a-Ga₂₁Si₂₈Sb₅₁ by ML-r²SCAN+rVV10 (remark: a learned potential made the glass) => material density 5.2 g/cc
Ta₅₀Co₃₄Zr₁₆ metallic glass by ML-DFT (r2SCAN) (remark: a learned potential made the glass) => material density 12.8 g/cc
Co₆₈Cu₂₈P₄ metallic glass by ML-DFT (r2SCAN) (remark: a learned potential made the glass) => material density 8.7 g/cc
Co₆₃Hf₁₉Zr₁₂Mo₆ metallic glass by ML-DFT (r2SCAN) (remark: a learned potential made the glass) => material density 10.2 g/cc
amorphous Hf52Ni39Sr9 oxynitride with 43% N by ML-r²SCAN+rVV10 (remark: a learned potential made the glass) => material density 8.3 g/cc
amorphous Fe44Co22Ni16P18 by ML-DFT (r2SCAN) (remark: a learned potential made the glass) => material density 7.6 g/cc
a-Ge₁₇As₁₈Se₆₅ by ML-r²SCAN+rVV10 (remark: a learned potential made the glass) => material density 4.2 g/cc
a-(SiO₂)₀.₈₃₆(Al₂O₃)₀.₀₅₈(ZrO₂)₀.₁₀₆ by ML-r²SCAN+rVV10 (remark: a learned potential made the glass) => material density 2.5 g/cc
a-(ZrO₂)₀.₇₈(SrO)₀.₂₂ by ML-r²SCAN+rVV10 (remark: a learned potential made the glass) => material density 5.2 g/cc
a-Sn₉Te₉₁ by ML-r²SCAN+rVV10 (remark: a learned potential made the glass) => material density 5.9 g/cc
amorphous Ge17S78Sb5 by ML-r²SCAN+rVV10 (remark: a learned potential made the glass) => material density 2.6 g/cc
a-Al₀.₅₈Ga₀.₂₆In₀.₁₆O₁.₁₁N₀.₂₆ by ML-r²SCAN+rVV10 (remark: a learned potential made the glass) => material density 4.4 g/cc
a-Ca₀.₇₄Si₀.₁₈B₀.₀₈O₁.₁₁₃N₀.₀₇₁ by ML-r²SCAN+rVV10 (remark: a learned potential made the glass) => material density 2.9 g/cc
amorphous In58Sn23Si13Al6 oxide by ML-r²SCAN+rVV10 (remark: a learned potential made the glass) => material density 6.1 g/cc
a-(BaO)₀.₇₇₃(Al₂O₃)₀.₁₁₇(La₂O₃)₀.₁₁ by ML-r²SCAN+rVV10 (remark: a learned potential made the glass) => material density 5.4 g/cc
a-Ge₁₂As₃₃Te₅₅ by ML-r²SCAN+rVV10 (remark: a learned potential made the glass) => material density 5.3 g/cc